Neural-network predictions for possibly hypothetical materials (not simulated directly):

[ML-r2SCAN meta-GGA] strontium zinc oxide SrZn₇O₈ (P3m1): largest harvesting figure = 20.10 GPa